## cubic Ag1 Al3 As2 P2 Te2 (space group Fm-3), point defect Te_{Al}
ML-r2SCAN with HSE06 band edges results
remark: further charges may be stable
(0/-1) acceptor level above the valence band: 0.48 eV

## C14H20Co3Cl22O10 (space group P-1)
ML-HSE06 results
predicted bandgap: 3.82 eV

## ruthenium(10-10)/RbTmO2(0001) Schottky contact
ML-r2SCAN+rVV10 with HSE06 band edges results
remark: this method failed a lab check; 4f levels left out
ΦBn: 4.40 eV

## rhombohedral Cs1 La1 S2 (10-11) surface (space group R-3m), from the bulk band edges
ML-HSE06 results
ionization energy: 4.84 eV

## bilayer Mn2SbTe2
ML-r2SCAN+rVV10 results
remark: this method failed a lab check
separation energy per unit area: 0.441 J/m²

## orthorhombic O36 Pd1 Si2 Sr18 Ti6 (space group Fmmm)
ML-r2SCAN results
shear modulus: 80 GPa

## amorphous Al38Si32Ti22Y8 oxide
an ML model of a learned potential results
mass density (ρ): 3.05 g/cm3

## PbSn0.5Ti0.5O3/BaZr0.75Sn0.25O3 heterojunction, (001) orientation, at the in-plane lattice constant of Ba0.5Pb0.5TiO3
an ML model of a dielectric-dependent hybrid+SOC results
remark: this method failed a lab check
Ev(PbSn0.5Ti0.5O3) - Ev(BaZr0.75Sn0.25O3): 1.19 eV